Machine-learning estimates.

* AgMnDySe3 in P2_12_12_1: ML-r2SCAN shifted to the HSE06 gap n(589 nm) 3.08
* ScInCs2Te4 in P2/m: ML-r2SCAN shifted to the HSE06 gap + spin-orbit coupling n(589 nm) 3.15
* PdPt3C4S4O28 in P21/m: ML-r2SCAN+U+rVV10 shifted to the HSE06 gap n(589 nm) 2.00
* KHCS3 in P2_1/c: ML-r2SCAN+rVV10 shifted to the HSE06 gap n(589 nm) 2.13
* TlNaKRbF6 in P2_1/c: ML-r2SCAN shifted to the HSE06 gap n(589 nm) 1.47
* FeOF3 in C2/m: ML-r2SCAN+U+rVV10 shifted to the HSE06 gap n(589 nm) 1.54
* U3NaO9 in Cmmm: ML-r2SCAN+U shifted to the HSE06 gap n(589 nm) 2.15
* RuAlZn2O6 in Fm-3m: ML-r2SCAN shifted to the HSE06 gap n(589 nm) 3.00
* niobium dioxyfluoride in P-1: ML-r2SCAN shifted to the HSE06 gap n(589 nm) 2.09
* CuBi5S8 in F-43m: ML-r2SCAN shifted to the HSE06 gap + spin-orbit coupling n(589 nm) 4.13
* AlCoSiAs3 in R3: ML-r2SCAN shifted to the HSE06 gap n(589 nm) 4.47
* K2MgCdAs2 in Ibam: ML-r2SCAN+rVV10 shifted to the HSE06 gap n(589 nm) 3.19
* Sn2CaO5 in Cmcm: ML-r2SCAN shifted to the HSE06 gap n(589 nm) 1.87
* MgInO4B in P6_3mc: ML-r2SCAN shifted to the HSE06 gap n(589 nm) 1.78
* C4H5GdN2O7Se in P2_1/c: ML-r2SCAN+rVV10 shifted to the HSE06 gap n(589 nm) 1.78
* FeW2O8(O2) in P-1: ML-r2SCAN+rVV10 shifted to the HSE06 gap n(589 nm) 2.33
* LiRb7Si8 in Pa-3: ML-r2SCAN shifted to the HSE06 gap n(589 nm) 3.02
* Tl4Mg3K2S6 in Ibam: ML-r2SCAN+rVV10 shifted to the HSE06 gap n(589 nm) 2.62
* Ti4P2O9 in Cc: ML-r2SCAN+U shifted to the HSE06 gap n(589 nm) 2.37
* Sr3Tl2I8 in C2/m: ML-r2SCAN+rVV10 shifted to the HSE06 gap n(589 nm) 2.00
* TaS2F2 in P-1: ML-r2SCAN+rVV10 shifted to the HSE06 gap n(589 nm) 2.27
* cadmium silicon phosphide in Pna2_1: ML-r2SCAN shifted to the HSE06 gap n(589 nm) 3.31
* Sc6O11 in P-1: ML-r2SCAN+U shifted to the HSE06 gap n(589 nm) 2.04
* RbRaVF6 in P3m1: ML-r2SCAN+U shifted to the HSE06 gap n(589 nm) 1.54
* CuMg6O8 in Fm-3m: ML-r2SCAN+U shifted to the HSE06 gap n(589 nm) 2.22
* Cr2MnGeS6 in P2/m: ML-r2SCAN shifted to the HSE06 gap n(589 nm) 3.81
* PuCaNa2K2Se5 in Pca2_1: ML-r2SCAN+rVV10 shifted to the HSE06 gap n(589 nm) 2.40
* BiBaRbF6 in Pn-3: ML-r2SCAN+U shifted to the HSE06 gap n(589 nm) 1.63
* SnGaInCdN4 in Pc: ML-r2SCAN+rVV10 shifted to the HSE06 gap n(589 nm) 2.70
* Zr2Ca15C4N18 in C2/m: ML-r2SCAN shifted to the HSE06 gap n(589 nm) 2.33
* FrRbPd4S6 in P1: ML-r2SCAN shifted to the HSE06 gap n(589 nm) 3.36
* SiSb2I6Cl3 in P-1: ML-r2SCAN+rVV10 shifted to the HSE06 gap n(589 nm) 2.58